Machine-learning estimates for materials that may not exist:

* P3121 Te(10-10) on Fm-3m PbS(111): ML-r2SCAN+rVV10 with HSE06 band edges valence-band offset (film minus the substrate) -0.34 eV
* monoclinic CaTiSiO5(100)/M'-GdTaO4(001) heterointerface: ML-r2SCAN+rVV10 with HSE06 band edges (remark: 4f levels left out) valence-band offset (film minus the substrate) -0.34 eV
* P4mm PbTiO3(100) on Fm-3m LaN(100), fit 2: ML-r2SCAN+rVV10 with HSE06 band edges valence-band offset (film minus the substrate) -1.16 eV
* F-43m LiZnN(100) on P-3m1 La2O3(0001): ML-r2SCAN+rVV10 with HSE06 band edges valence-band offset (film minus the substrate) 2.49 eV
* cubic Lu2Ti2O7(110)/cubic Bi2Sn2O7(110) heterointerface: ML-r2SCAN+rVV10 with HSE06 band edges valence-band offset (film minus the substrate) -0.49 eV
* cubic C(111)/cubic CaSe(100) heterointerface: ML-r2SCAN+rVV10 with HSE06 band edges valence-band offset (film minus the substrate) 0.29 eV
* orthorhombic LaGaO3(100)/cubic SiC2N4(110) heterointerface: ML-r2SCAN+rVV10 with HSE06 band edges valence-band offset (film minus the substrate) -0.41 eV
* trigonal CuScS2(11-20)/hexagonal MoSe2(0001) heterointerface: ML-r2SCAN+rVV10 with HSE06 band edges valence-band offset (film minus the substrate) 0.17 eV
* tetragonal ZnSnP2(100)/cubic BaSnO3(100) heterointerface: ML-r2SCAN+rVV10 with HSE06 band edges valence-band offset (film minus the substrate) 1.89 eV
* I4/mmm Ca4P2O(001) on P21/m Zn3Mo2O9(001): ML-r2SCAN+rVV10 with HSE06 band edges valence-band offset (film minus the substrate) 2.99 eV
* P-3m1 Er2O2Se(0001) on P-3m1 SnS2(0001): ML-r2SCAN+rVV10 with HSE06 band edges (remark: 4f levels left out) valence-band offset (film minus the substrate) 2.02 eV
* Fm-3m SrS(100) on Ia-3 Dy2O3(110): ML-r2SCAN+rVV10 with HSE06 band edges (remark: 4f levels left out) valence-band offset (film minus the substrate) 1.32 eV